Surrogate-model predictions

1. α-Al2O3, Na replacing an Al atom next to Si replacing an Al atom: surrogate HSE06 (remark: shallow levels aren't counted) ε(+2/+1) above the valence band maximum 0.34 eV
2. monoclinic HfO2 [P21/c], complex of the Hf vacancy and a Mn atom at an interstitial site: ML-estimated HSE06 neutral-state association energy 7.5 eV
3. wurtzite ZnO [P63mc], nearest-neighbour pair of a single B atom replacing Zn and one Cl atom in place of a host O atom: ML-estimated HSE06 fixed-charge binding energy for B_Zn(+1) + Cl_O(+1) → B_Zn–Cl_O(+2) -0.3 eV
4. silicon, Ag_Si-Ni_i pair: ML-HSE06 binding energy (positive if they attract) (between neutral defects) 0.8 eV
5. 4H-SiC, Zr at a site normally held by C directly beside Zn at a site normally held by Si: estimated HSE06 binding energy (positive if they attract) (Zn_Si(-2) + Zr_C(0) → Zn_Si–Zr_C(-2)) 0.39 eV
6. hafnon, HfSiO4, single K interstitial and Ga substituting for O on neighbouring sites: estimated HSE06 charge-conserving binding energy for Ga_O(-3) + K_i(+1) → Ga_O–K_i(-2) 2.2 eV
7. α-quartz SiO2, Na_Si-P_O pair: ML-estimated HSE06 (remark: shallow levels aren't counted) E_C − ε(+2/+1) 5.64 eV
8. cubic In2O3, 1NN complex of Hf substituting for In with Sn substituting for In: ML-estimated HSE06 binding energy for E_F pinned at the conduction band's bottom -0.34 eV
9. monoclinic ZrO2, interstitial Fe next to interstitial Li: ML-estimated HSE06 binding energy of the pair in charge state +4 -0.37 eV
10. TiO2, interstitially diffusing Pd in the +3 charge state, rutile: ML-r2SCAN kinetic barrier to long-range diffusion 1.22 eV
11. AlN, Si_N + V_N complex, q = 0, wurtzite: ML-estimated r2SCAN migration barrier 4.88 eV
12. wurtzite GaN, extra Cu atom between lattice sites paired with the P_Ga substitutional defect at nearest-neighbour distance: surrogate HSE06 binding energy of the +1 complex 1.78 eV
13. MgO [Fm-3m], Fe interstitial in charge state +1, rock-salt: estimated r2SCAN long-range migration barrier 0.22 eV
14. diamond, interstitial Al carrying total charge 0: estimated r2SCAN migration energy 1.51 eV
15. BN [F-43m], La on B's site next to Sn on B's site: surrogate HSE06 (remark: shallow levels aren't counted) position of the +2/+1 level above the VBM 0.61 eV
16. beta-Ga2O3, Al substituting for Ga next to substitutional I on the O sublattice: estimated HSE06 (remark: shallow levels aren't counted) transition level above valence band (+3/+2) 0.51 eV